Approximate values: calculated results with some random noise added.

The short answer is that the approximate HSE06 E_c − ε(3+/2+) for H at an interstitial site next to a Ti atom occupying a Mg lattice site in cubic MgO (Fm-3m) is 4.02 eV.
The VBM of AlAs0.6875P0.3125 relative to In0.625Al0.375P that approximate HSE06+SOC assigns to AlAs0.6875P0.3125/In0.625Al0.375P on GaAs(110) is about 0.07 eV.
Approximate r2SCAN+rVV10 with HSE06 band edges electron Schottky barrier for a film of Fd-3m LiZn(111) on P21/c BaO2H2(001) (remark: this method failed a lab check: a barrier's change between two metals on one substrate): about 1.62 eV.
Q: What is the approximate HSE06 ε(+/−) − E_v for F on O's site next to Mg on Hf's site in monoclinic HfO2 (P21/c) (remark: the host may rearrange around F_O–Mg_Hf(+1))? A: about 1.42 eV.
Result for substitutional S on Ge or Si sites at the Si/Si0.75Ge0.25(001) heterointerface (sheet concentration of 1.66×10¹⁴ atoms/cm²) (remark: the alloy is an ordered stand-in), approximate r2SCAN level, segregation energy from bulk Si: about -0.08 eV.
For As_Ge or As_Si at the Ge/Si0.25Ge0.75(001) heterointerface (sheet concentration of 1.59×10¹⁴ atoms/cm²) (remark: the alloy is an ordered stand-in), approximate r2SCAN gives the energy with respect to the main interfacial site when replacing Ge in the first atomic layer of germanium as -0.02 eV.
In the case of a R-3m RbTmO2(0001)/P63/mmc BaNiO3(10-10) heterostructure (remark: 4f levels left out), the VBM of RbTmO2 relative to BaNiO3 from approximate r2SCAN+rVV10 with HSE06 band edges is about 2.13 eV.
Property: electron Schottky barrier; system: the Ni3Sn4/GaN(10-10) contact (remark: this method failed its lab check); approximate r2SCAN with HSE06 band edges value: about 0.73 eV.
For the complex binding energy (positive means attraction) for neutral defects of a Zn atom occupying an In lattice site next to a Sn atom occupying an In lattice site in bixbyite In2O3 (Ia-3), approximate HSE06 yields 2.41 eV.
Density functional theory with approximate HSE06 puts the E(solute at interface) − E(solute in bulk Si0.75Ge0.25) for In substituting for Ge or Si at the Si0.75Ge0.25/Si(110) heterointerface (sheet concentration of 1.19×10¹⁴ atoms/cm²) (remark: the alloy is an ordered stand-in) at about 0.03 eV.
System: a Na atom occupying a Cd lattice site next to an Ag atom occupying a Cd lattice site in zinc-blende CdTe; functional: approximate HSE06; complex binding energy (positive means attraction) for neutral defects: 0.71 eV.
Method: approximate HSE06; property: complex binding energy (positive means attraction) for neutral defects; structure: a Ti atom occupying a Si lattice site next to a Ge atom occupying a Si lattice site in beta-Si3N4; value: -0.15 eV.
As for Ca on Zr's site next to Ga on Zr's site in monoclinic ZrO2 (P21/c) (remark: the host may rearrange around Ca_Zr–Ga_Zr(0); the host may rearrange around Ca_Zr(0)), the complex binding energy (positive means attraction) for neutral defects with approximate HSE06 comes out at 0.88 eV.
